Surrogate-model predictions

## alpha-Al2O3, complex of rhenium in place of one aluminum atom and titanium at an aluminum site
ML-predicted HSE06 results
remark: shallow levels aren't counted
transition level for 0/-1 relative to the VBM: 5.95 eV

## zinc-blende SiC, substitutional Be on the C sublattice next to Ti substituting for C
ML-HSE06 results
remark: shallow levels aren't counted
transition level above valence band (+1/0): 0.84 eV

## baddeleyite-type HfO2, complex of tellurium in place of one oxygen atom and a Ti_Hf substitution
surrogate HSE06 results
remark: shallow levels aren't counted
transition level above valence band (+4/+2): 1.47 eV

## diamond (C), Ti_C-Ti_C complex
surrogate HSE06 results
remark: shallow levels aren't counted
-1/-2 level, VBM-referenced: 4.86 eV